Estimates from a network trained on simulations for real and hypothetical materials (not simulated directly):

## La3S6W (space group Ibca, orthorhombic)
ML-r2SCAN+U results
estimated lowest direct bandgap: 1.19 eV